orthorhombic Ba3SiS5 (#62) was studied in ML-r2SCAN + SOC, where its r2SCAN gap with the coupling equals 3.2 eV.